Output of a DFT surrogate (not first-principles results)

ML-r²SCAN run on CaMg5Ir2 (space group No. 71) finished: reflectivity at 650 nm = 62.3 %
ML-r²SCAN run on Sc6GaAs2 (space group No. 189) finished: average elastic wave velocity vm = 3.79 km s⁻¹
ML-r²SCAN+rVV10 and r²SCAN run on Zn3Hg5AsSe4Br3 (space group P1) finished: max. coupling kt² = 1.43 %
ML-r²SCAN run on Sr6Mg8Al3ZnBi2 (space group P2/c) finished: ε2^inter(3 eV) = 10.0
ML-r²SCAN+U+rVV10 run on (CH4)2VO(As2O7) (space group P4bm) finished: in-plane electron effective mass m*ab = 16.2 m₀
ML-r²SCAN with spin–orbit coupling run on PoSSe (space group No. 81) finished: coefficient α of the SOC-induced valence-band spin splitting = 0.5573 eV Å
ML-r²SCAN run on MnTi2Co3 (space group No. 164) finished: absolute spin polarisation at the Fermi level = 76.5 %
ML-r²SCAN+U run on MnFe3Co4Sn4F24 (space group No. 2) finished: gap to the next-higher conduction band in the same spin channel = 0.09 eV
ML-r²SCAN and r²SCAN+rVV10 run on Na2GeS3 (space group P-1) finished: highest longitudinal-optic (LO) polar mode frequency = 458 cm⁻¹
ML-r²SCAN run on Na5Co2Se4F (space group I4mm), at 300 K finished: lattice thermal conductivity along [001] = 1.24 W/m·K
ML-r²SCAN+rVV10 run on KZr3UAuSe15 (space group No. 1) finished: lattice vibrational free energy at 298 K = -44 meV atom⁻¹
ML-r²SCAN run on Rb3Tl3At2O2 (space group No. 194), at 300 K finished: wave-like tunneling share of κL in percent = 21.7
ML-r²SCAN+U run on Sr2CrTaO6 (space group No. 12) finished: ρ_calc = 6.79 g/cm³
ML-r²SCAN run on BaAlGe (space group Pnma) finished: average interband contribution to Im(ε) in the 800–2500 nm range = 15.5
ML-r²SCAN run on amorphous W57Si25Zr8Ti10 (remark: a learned potential made the glass) finished: average bond length = 2.852 Å
ML-r²SCAN run on V2Rh4Pt3 (space group No. 12) finished: d ln M/d ln V = 8.37
ML-r²SCAN run on SrZn2 (space group C2/m) finished: ε2^inter(0.5 eV) = 74
ML-r²SCAN shifted to the HSE06 gap run on Ba5MnP4 (space group No. 8) finished: refractive index n (λ = 589 nm) = 3.41
ML-r²SCAN+rVV10 run on a-Zr0.35La0.33Al0.32O1.68 (remark: a learned potential made the glass) finished: average coordination number of the cations = 5.97
ML-HSE run on BaNaAsSe3 (space group No. 12) finished: predicted Eg^dir = 2.22 eV
ML-r²SCAN run on Hf6InGe (space group Pm-3) finished: volume per atom = 20.8 A^3/atom
ML-r²SCAN run on LaNbO2 (space group No. 194), at 300 K finished: anharmonic phonon line width in % of frequency (heat-capacity-weighted average) = 0.94
ML-r²SCAN+rVV10 run on La3BiN (space group No. 221) finished: unscreened plasma energy of the conduction electrons = 4.84 eV
ML-r²SCANh run on NiIn2S4 (space group No. 91) finished: magnetization = 0.000 T